Output of a DFT surrogate:

SrCa5O6 [C2/m], Au on O's site | ML-HSE06 hybrid DFT (remark: further charges may be stable) | (+/0) donor level above the valence band 2.54 eV
nickel metavanadate [P2_1/c, No. 14], vanadium-on-Ni antisite | ML-HSE06 hybrid DFT (remark: further charges may be stable) | (+/0) donor level above the valence band 2.32 eV
Mg2Si2AsP3 [C2, No. 5], Se-for-As substitution (SeAs) | ML-r²SCAN with HSE06 band edges (remark: further charges may be stable) | (+/0) donor level above the valence band 1.76 eV
LaYCdSb3PSe7 [P2, No. 3], Se-on-Cd antisite (SeCd) | ML-r²SCAN with HSE06 band edges (remark: further charges may be stable) | (+/0) donor level above the valence band 0.21 eV
Sr2TiCrH2O8 [P312, No. 149], Ti-on-Sr antisite (TiSr) | ML-HSE06 hybrid DFT (remark: further charges may be stable) | (+/0) donor level above the valence band 3.26 eV
Mg6SeS5 [C2/m, No. 12], F-for-Se substitution (FSe) | ML-r²SCAN with HSE06 band edges (remark: further charges may be stable) | (+/0) donor level above the valence band 3.44 eV
strontium indate [P2_1/m, No. 11], In vacancy (VIn) | ML-r²SCAN with HSE06 band edges (remark: further charges may be stable) | (+/0) donor level above the valence band 1.05 eV
C2H5NaO6P2Zn [P21/c], S on O's site | ML-r²SCAN+rVV10 with HSE06 band edges (remark: further charges may be stable) | (+/0) donor level above the valence band 0.82 eV
bismuth telluride [C2/m, No. 12], F-for-Te substitution (FTe) | ML-DD-RSH-CAM (remark: further charges may be stable) | (+/0) donor level above the valence band 0.49 eV
calcium oxalate [Pmna, No. 53], H interstitial (H_i) | ML-HSE06 hybrid DFT (remark: further charges may be stable) | (+/0) donor level above the valence band 3.25 eV
ZnBeS2 [I4/mmm, No. 139], Co-for-Zn substitution (CoZn) | ML-HSE06 hybrid DFT (remark: further charges may be stable) | (+/0) donor level above the valence band 0.04 eV
gallium selenide [R3m, No. 160], P-for-Se substitution (PSe) | ML-r²SCAN+rVV10 with HSE06 band edges (remark: further charges may be stable) | (+/0) donor level above the valence band 0.01 eV
KAlSn2F8 [P-1, No. 2], Sn vacancy (VSn) | ML-HSE06 hybrid DFT (remark: further charges may be stable) | (+/0) donor level above the valence band 0.89 eV
Ac2Si2O7 [Pnma, No. 62], Ac vacancy (VAc) | ML-r²SCAN with HSE06 band edges (remark: further charges may be stable) | (+/0) donor level above the valence band 0.82 eV
Cu2CdGeTeSe3 [Cm, No. 8], As-for-Ge substitution (AsGe) | ML-r²SCAN+rVV10 with HSE06 band edges (remark: further charges may be stable) | (+/0) donor level above the valence band 0.63 eV
bismuth triborate [P2_1/c, No. 14], F-for-O substitution (FO) | ML-HSE06 hybrid DFT (remark: further charges may be stable) | (+/0) donor level above the valence band 3.92 eV